Y2Pt3Si [Cm], neutral Si vacancy, Si-rich; ML-r2SCAN meta-GGA; formation energy 2.30 eV
Zn₂Ni₆Y₃ [#229], neutral vacant Zn site (Va_Zn), Zn-rich; ML-r2SCAN meta-GGA; formation energy 1.89 eV
BaS [#63], neutral vacant S site (Va_S), S-rich; ML-HSE06+D3; formation energy 4.85 eV
Co₃Cs₂S₄ [#72], neutral vacant S site (Va_S), S-rich; ML-HSE06+D3; formation energy 3.42 eV
GeSiSe₃ [#162], neutral vacant Ge site (Va_Ge), Ge-rich; ML-r²SCAN+rVV10; formation energy 1.41 eV
Ba2ZrTiO6 [Fm-3m], neutral O vacancy, O-rich; ML-r2SCAN meta-GGA; formation energy 6.07 eV
Ag3B11 [Cm], neutral B vacancy, B-rich; ML-r2SCAN meta-GGA; formation energy 2.42 eV
TaPt8Ga2 [C2/m], neutral Ga vacancy, Ga-rich; ML-r2SCAN meta-GGA; formation energy 1.97 eV
Fe₃Sb₂O₄Br₄ [#64], neutral vacant Fe site (Va_Fe), Fe-rich; ML-r2SCAN meta-GGA; formation energy 1.79 eV
BeCu₂SiSe₄ [#121], neutral vacant Se site (Va_Se), Se-rich; ML-r2SCAN meta-GGA; formation energy 2.59 eV
CoCa₂O₃ [#71], neutral vacant Co site (Va_Co), Co-rich; ML-r²SCAN+U; formation energy 2.30 eV
Ag2Zn2SiO5 [Cmcm], neutral O vacancy, O-rich; ML-r2SCAN meta-GGA; formation energy 3.33 eV
Sc₂CaGe₂ [#164], neutral vacant Ca site (Va_Ca), Ca-rich; ML-r2SCAN meta-GGA; formation energy 3.09 eV
YFeAl [Imma], neutral Fe vacancy, Fe-rich; ML-r2SCAN meta-GGA; formation energy 1.43 eV
NbZrO₄ [#14], neutral vacant Nb site (Va_Nb), Nb-rich; ML-r2SCAN meta-GGA; formation energy 1.36 eV
CuAuCrO5 [Pbcm], neutral O vacancy, O-rich; ML-r2SCAN meta-GGA; formation energy 1.95 eV
Ti5PtZn2 [I4/mmm], neutral Pt vacancy, Pt-rich; ML-r2SCAN meta-GGA; formation energy 4.48 eV
MnMgCsSbO₆ [#2], neutral vacant O site (Va_O), O-rich; ML-DFT-LDA; formation energy 2.93 eV
SnCa₄Te₂ [#9], neutral vacant Te site (Va_Te), Te-rich; ML-r2SCAN meta-GGA; formation energy 4.32 eV
Ti₂ZrS₆ [#136], neutral vacant S site (Va_S), S-rich; ML-r2SCAN meta-GGA; formation energy 1.63 eV
Sr23PbHf4O32 [Cmmm], neutral Hf vacancy, Hf-rich; ML-r2SCAN meta-GGA; formation energy 13.10 eV
AuPb₄Pt₂Pd [#164], neutral vacant Pd site (Va_Pd), Pd-rich; ML-r2SCAN meta-GGA; formation energy 0.78 eV
Nb₉Zr₉Hf₁₀Ge₁₀C₆ [#194], neutral vacant C site (Va_C), C-rich; ML-r2SCAN meta-GGA; formation energy 2.51 eV
Zn₃W₂Sc₄C₃ [#15], neutral vacant W site (Va_W), W-rich; ML-r2SCAN meta-GGA; formation energy 3.40 eV